Estimated by a model fitted to DFT

At the ML-r²SCAN+rVV10 level, the tetragonal RuO2(101)/tetragonal Nb3B2(111) interface shows a work of separation of 4.57 J/m².

According to ML-r²SCAN+rVV10, the rhombohedral PrAlO3(10-14)/cubic RbI(100) interface has a work of separation of 0.33 J/m².

According to ML-r²SCAN+rVV10, the hexagonal Cd(0001)/4H SiC(10-10) interface (remark: this method failed a lab check: work of separation) has a work of separation of 1.85 J/m².

According to ML-r²SCAN+rVV10, the cubic InAs(110)/tetragonal MgH2(110) interface has a work of separation of 0.43 J/m².

At the ML-r²SCAN+rVV10 level, the tetragonal Zr3Ge(100)/cubic ScAs(100) interface shows a work of separation of 2.18 J/m².

According to ML-r²SCAN+rVV10, R-3m RbErO2(0001) on P63/mmc AgCoO2(0001) has a work of separation of 0.73 J/m².

At the ML-r²SCAN+rVV10 level, the cubic ScAl3(110)/cubic Al(111) interface shows a work of separation of 1.98 J/m².

According to ML-r²SCAN+rVV10, the orthorhombic Ta5B6(010)/cubic GaP(110) interface (remark: this method failed a lab check: work of separation) has a work of separation of 2.48 J/m².

According to ML-r²SCAN+rVV10, the cubic Mo(111)/orthorhombic Ti6Ge5(011) interface has a work of separation of 4.13 J/m².

At the ML-r²SCAN+rVV10 level, the rhombohedral Ga2O3(0001)/hexagonal BaAl2O4(0001) interface shows a work of separation of 2.3 J/m².

According to ML-r²SCAN+rVV10, the hexagonal Lu(0001)/TiSi2(021) [Cmcm] interface has a work of separation of 3.33 J/m².

At the ML-r²SCAN+rVV10 level, the tetragonal MoSi2(101)/cubic Cs2GeF6(111) interface (remark: this method failed a lab check: work of separation) shows a work of separation of 0.44 J/m².